Machine-learning estimates, not calculations

Q: What does estimated r2SCAN give for the Pd interstitial [+2] in GaP in F-43m (zinc-blende)?
A: The rate-limiting migration barrier is 0.83 eV.

Q: What does ML-predicted r2SCAN give for the -2 state of the Sn_Zn-V_Zn pair in ZnO in P63mc (wurtzite)?
A: The kinetic barrier to long-range diffusion is 1.31 eV.

Q: What does ML-estimated HSE06 give for the interstitial Mn atom in the +1 charge state in Y2O3 in Ia-3 (bixbyite)?
A: The rate-limiting migration barrier is 0.85 eV.

Q: What does ML-estimated HSE06 give for W interstitial [+2] in 3C-SiC?
A: The long-range migration barrier is 2.27 eV.

Q: What does estimated r2SCAN give for the interstitial Co atom with charge +3 in zinc-blende GaSb?
A: The diffusion barrier is 0.86 eV.

Task: estimate the ML-predicted r2SCAN result for Zr atom at an interstitial site carrying total charge +1 in ZnSe (zinc-blende).
Answer: migration barrier 1.41 eV

Task: estimate the ML-r2SCAN result for La substituting Y and migrating via a Y vacancy [-3] in YOF (rhombohedral).
Answer: activation energy for migration 3.16 eV

Task: estimate the surrogate r2SCAN result for migration of interstitial Br in Sc2O3 in Ia-3 (bixbyite, charge -1).
Answer: kinetic barrier to long-range diffusion 1.69 eV

Task: estimate the ML-estimated HSE06 result for C atom at an interstitial site in the -2 charge state in tetragonal ZrO2.
Answer: migration barrier 1.62 eV

Q: What does ML-predicted HSE06 give for H on interstitial sites in the +1 charge state in In2O3 in Ia-3 (bixbyite)?
A: The migration barrier is 0.89 eV.

Q: What does ML-r2SCAN give for vacancy-mediated Te_O (V_O partner), q = +2 in hexagonal La2O3?
A: The migration barrier is 2.18 eV.

Task: estimate the estimated HSE06 result for diffusing C interstitials [0] in ZnTe (zinc-blende).
Answer: rate-limiting migration barrier 0.78 eV

Q: What does ML-r2SCAN give for interstitial N carrying total charge +5 in SnO2 in P42/mnm (rutile)?
A: The migration barrier is 1.28 eV.

Task: estimate the ML-estimated r2SCAN result for the interstitial Y atom, q = +1 in Cu2O (cuprite).
Answer: energy barrier for diffusion (excluding formation) 0.73 eV

Task: estimate the ML-predicted r2SCAN result for the N interstitial [-3] in zinc-blende AlAs.
Answer: diffusion barrier 1.56 eV

Task: estimate the surrogate r2SCAN result for W atom at an interstitial site in charge state +1 in wurtzite GaN.
Answer: migration barrier 1.19 eV

Task: estimate the ML-r2SCAN result for the -2 state of Pt_C with a neighbouring V_C in C in Fd-3m (diamond-cubic).
Answer: migration barrier 8.32 eV

Task: estimate the ML-HSE06 result for interstitial Sb [+5] in litharge-type SnO.
Answer: diffusion barrier 1.59 eV

Task: estimate the estimated r2SCAN result for P interstitial, q = -1 in Ge (diamond-cubic).
Answer: migration barrier 0.64 eV

Q: What does ML-r2SCAN give for Sn_Si bound to a nearest-neighbour Si vacancy in C54 TiSi2?
A: The hopping barrier for long-range diffusion is 1.1 eV.

Q: What does surrogate r2SCAN give for the +1 state of the Ta interstitial in BeO in P63mc (wurtzite)?
A: The migration energy is 2.06 eV.

Q: What does ML-HSE06 give for the interstitial Ta atom, q = +3 in TiO2 (rutile)?
A: The hopping barrier for long-range diffusion is 1.88 eV.

Q: What does ML-r2SCAN give for gallium hopping via vacancies in ZrSiO4 in I41/amd (zircon-type, on O's site, paired with a vacancy of O, charge -1)?
A: The energy barrier for diffusion (excluding formation) is 3.54 eV.

Q: What does surrogate r2SCAN give for N(S) diffusing via V(S) in the 0 charge state in ZnS in F-43m (zinc-blende)?
A: The rate-limiting migration barrier is 2.48 eV.